Machine-learning estimates, not calculations

{"compound": "fcc Co(111) covered by TiRu(110)", "method": "ML-estimated r²SCAN+rVV10", "work of separation [J/m²]": 4.85}
{"compound": "Fm-3m Cu(111) on P-1 Nb2Se9(010)", "method": "ML-estimated r²SCAN+rVV10", "remark": "this method failed a lab check: work of separation", "work of separation [J/m²]": 1.39}
{"compound": "AlAs(110) covered by BaNb₇O₉(001)", "method": "ML-estimated r²SCAN+rVV10", "remark": "this method failed a lab check: work of separation", "work of separation [J/m²]": 0.75}
{"compound": "P-6m2 WN(0001) on Fm-3m TaN(100)", "method": "ML-estimated r²SCAN+rVV10", "work of separation [J/m²]": 5.15}